# Output of a DFT surrogate for possibly hypothetical materials

ML-r2SCAN+rVV10 gives Ti2CdPoPd in Pnnm an E_f of -0.31 eV/atom.